NaSbO3/BiAl0.25Sc0.75O3 heterojunction on a (001) KVO3 substrate | an ML model of a dielectric-dependent hybrid + spin-orbit coupling (remark: this method failed a lab check) | valence band step from BiAl0.25Sc0.75O3 to NaSbO3: -1.51 eV
CaSnO3/Ca0.5Pb0.5SnO3 on GdScO3(001) | an ML model of a dielectric-dependent hybrid + spin-orbit coupling (remark: this method failed a lab check) | valence band step from Ca0.5Pb0.5SnO3 to CaSnO3: -1.52 eV
β-Al0.25In0.5Ga1.25O3/β-(In0.125Ga0.875)2O3 heterojunction on a (010) β-Al0.5In0.5GaO3 substrate | an ML model of a dielectric-dependent hybrid + spin-orbit coupling (remark: this method failed a lab check) | valence band step from β-In0.25Ga1.75O3 to β-Al0.25In0.5Ga1.25O3: 0.13 eV
β-Al1.25In0.25Ga0.5O3/β-(Al0.125Ga0.875)2O3 heterojunction on a (−201) β-AlGaO3 substrate | an ML model of a dielectric-dependent hybrid + spin-orbit coupling (remark: this method failed a lab check) | valence band step from β-Al0.25Ga1.75O3 to β-Al1.25In0.25Ga0.5O3: -0.04 eV
PbTiO3/SrGeO3 heterojunction on a (001) KTaO3 substrate | an ML model of a dielectric-dependent hybrid + spin-orbit coupling (remark: this method failed a lab check) | valence band step from SrGeO3 to PbTiO3: 0.97 eV
Sr0.5Ca0.5HfO3/LaAl0.5Sc0.5O3 on PbGeO3(001) | an ML model of a dielectric-dependent hybrid + spin-orbit coupling (remark: this method failed a lab check) | valence band step from LaAl0.5Sc0.5O3 to Sr0.5Ca0.5HfO3: -0.38 eV
Ba0.5Ca0.5TiO3/BaSn0.5Ti0.5O3 on PbHfO3(001) | an ML model of a dielectric-dependent hybrid + spin-orbit coupling (remark: this method failed a lab check) | valence band step from BaSn0.5Ti0.5O3 to Ba0.5Ca0.5TiO3: 0.51 eV
KTa0.5Nb0.5O3/Ba0.5Sr0.5HfO3 heterojunction on a (001) SrHf0.75Ti0.25O3 substrate | an ML model of a dielectric-dependent hybrid + spin-orbit coupling (remark: this method failed a lab check) | valence band step from Ba0.5Sr0.5HfO3 to KTa0.5Nb0.5O3: 0.43 eV
β-Al0.25In0.5Ga1.25O3/β-(Al0.125Ga0.875)2O3 heterojunction on a (001) β-Al0.25Ga1.75O3 substrate | an ML model of a dielectric-dependent hybrid + spin-orbit coupling (remark: this method failed a lab check) | valence band step from β-Al0.25Ga1.75O3 to β-Al0.25In0.5Ga1.25O3: 0.21 eV
β-Al1.25In0.25Ga0.5O3/β-(Al0.75Sc0.25)2O3 heterojunction on a (001) β-Ga2O3 substrate | an ML model of a dielectric-dependent hybrid + spin-orbit coupling (remark: this method failed a lab check) | valence band step from β-Al1.5Sc0.5O3 to β-Al1.25In0.25Ga0.5O3: 0.05 eV
LaGa0.75Sc0.25O3/La0.5Bi0.5GaO3 heterojunction on a (001) BiLuO3 substrate | an ML model of a dielectric-dependent hybrid + spin-orbit coupling (remark: this method failed a lab check) | valence band step from La0.5Bi0.5GaO3 to LaGa0.75Sc0.25O3: -0.49 eV
PbSn0.5Ti0.5O3/PbSnO3 heterojunction on a (001) SrHfO3 substrate | an ML model of a dielectric-dependent hybrid + spin-orbit coupling (remark: this method failed a lab check) | valence band step from PbSnO3 to PbSn0.5Ti0.5O3: 0.23 eV